Compound & Symmetry & System & Theory & Remark & Result \\
\hline
Sc3InTe6 & R3 & Sc on In's site, in the growth that favours it most & ML-r2SCAN with HSE06 band edges & further charges may be stable & E$_{form}$ (E$_F$ at midgap) -0.06 eV \\
cubic Cd$_7$ZnTe$_8$ & F$\bar{4}$3m & Li$_{\mathrm{i}}$ defect & an ML model of the study of a defect (r2SCAN+rVV10, against HSE06's band edges) & further charges may be stable & mid-gap defect formation energy in the most favourable chemical-potential limit 0.07 eV \\